Estimated by a model fitted to DFT

bcc molybdenum(100) deposited on orthorhombic AuSn₄(010); surrogate r²SCAN+rVV10; ideal work of separation 3.48 J m⁻²